crystal & symmetry & theory & E(next same-spin CB) − E(lowest CB) [eV] \\
\hline
V3Cr2Sb(PSe4)6 & P1 & ML-r2SCAN+U & 0.08 \\
Ho4Zr3Np4MnO24 & P312 & ML-DFT-r2SCAN & 0.02 \\
BaMn2(P2O7)2 & P-1 & ML-r2SCAN+U & 0.32 \\
GaCoF5 & Immm & ML-r2SCAN+U & 0.55 \\
KMgFe2Cl8 & P1 & ML-r2SCAN+U+rVV10 & 0.06 \\
S22H12CrO8 & P-1 & ML-r2SCAN+rVV10 & 0.09 \\
RuF3Cl & Cmcm & ML-r2SCAN+rVV10 & 0.02 \\
RbSrCrO4 & P21/m & ML-r2SCAN+U & 0.01 \\
BaMn3PbF12 & P42/mnm & ML-r2SCAN+U & 0.11 \\
sodium europium molybdate & I-4m2 & ML-DFT-r2SCAN & 2.73 \\
ScCeO2Se & P3m1 & ML-DFT-r2SCAN & 0.13 \\
RbH2FeV2O8 & P-3 & ML-r2SCAN+U & 0.03 \\
KLiCa2Mg2Mn2V2(PO4)6 & P1 & ML-r2SCAN+U & 0.48 \\
RbNpCl6 & R-3 & ML-r2SCAN+rVV10 & 0.02 \\
CeZr2O5 & P-1 & ML-r2SCAN+U & 0.07 \\
gadolinium pyrogermanate & C2/m & ML-DFT-r2SCAN & 0.73 \\
PbCoNpO6 & C2 & ML-r2SCAN+U & 0.07 \\
Ni2Pd3S8 & Cmmm & ML-r2SCAN+U & 0.14 \\
MnSnVF6 & P-31c & ML-r2SCAN+U & 0.61 \\
Al10Mo4O21 & P-3c1 & ML-DFT-r2SCAN & 0.01 \\
Na3LiCoTeO6 & C2 & ML-r2SCAN+U & 1.00 \\
BaZnNpO5 & C2/c & ML-DFT-r2SCAN & 0.04 \\
Ba4TaCo2SbO12 & P-4 & ML-r2SCAN+U & 0.04 \\
Cr14ZnMnO16 & P4/mmm & ML-r2SCAN+U & 0.15 \\